Machine-learning estimates, not calculations

- diamond cubic Si, complex of interstitial chromium and a monovacancy: ML-predicted DFT-HSE06 binding energy (positive if they attract) (v_Si(-2) + Cr_i(+1) → v_Si–Cr_i(-1)) 2.68 eV
- β-Si₃N₄ in P6₃/m, complex of the nitrogen vacancy and an indium substitutional on silicon: ML-estimated DFT-HSE06 binding energy (positive if they attract) (In_Si(-1) + v_N(-1) → In_Si–v_N(-2)) 0.87 eV
- zinc-blende SiGe in F-43m, complex of interstitial lithium and interstitial fluorine, chemically ordered alloy: surrogate DFT-HSE06 binding energy (positive if they attract) (between neutral defects) 1.69 eV
- c-In₂O₃, complex of the oxygen self-interstitial and interstitial fluorine: ML-predicted DFT-HSE06 binding energy (positive if they attract) (between neutral defects) 0.77 eV